Neural-network predictions (not simulated directly)

We ran ML-r2SCAN on monoclinic Mn1 O8 Se2 Tl1 (C2/m) and found that its conduction-band effective mass is 5 m0.

We ran ML-r2SCAN+U on triclinic In8 O29 Sr16 (P1) and found that its conduction-band effective mass is 0.5 m0.